Machine-learning estimates, not calculations

Formula & Method & Remark & W_sep [J m⁻²] \\
\hline
P4/mmm TiAl(101) on P63mc CdS(11-20) & ML-predicted r²SCAN+rVV10 & this method failed a lab check: work of separation & 1.85 \\
Fm-3m HoS(100) on Fm-3m BaO(100) & ML-predicted r²SCAN+rVV10 & this method failed a lab check: work of separation & 1.43 \\
film of rhombohedral BaTiO3 (11-20) on Mg2NF (101) & ML-predicted r²SCAN+rVV10 & - & 1.09 \\
film of PrHg (110) on Te (10-10) & ML-predicted r²SCAN+rVV10 & this method failed a lab check: work of separation & 1.74 \\
Pm-3m CoAl(110) on Fd-3m PrPt2(111) & ML-predicted r²SCAN+rVV10 & - & 3.11 \\
Ta2C (0001) with a Ru (0001) overlayer & ML-predicted r²SCAN+rVV10 & this method has passed no lab check, and failed one on pairs that react & 6.14 \\
film of TiGa3 (001) on CdZnTe2 (100) [zincblende (110)] & ML-predicted r²SCAN+rVV10 & this method failed a lab check: work of separation & 1.15 \\
Cmcm ZrSi2(010) on Pnma Co2Si(001) & ML-predicted r²SCAN+rVV10 & - & 4.57 \\
film of hexagonal Co (0001) on Ta4AlC3 (0001) & ML-predicted r²SCAN+rVV10 & - & 5.06 \\
P63/m Nb3Se4(10-10) on P42/mnm Bi2MgO6(110) & ML-predicted r²SCAN+rVV10 & this method failed a lab check: work of separation & 3.87 \\
film of SrSn (010) on TaN (10-11) (P-6m2) & ML-predicted r²SCAN+rVV10 & - & 1.57 \\
P-3m1 MgO2H2(0001) on Imma BaPbO3(110) & ML-predicted r²SCAN+rVV10 & - & 0.72 \\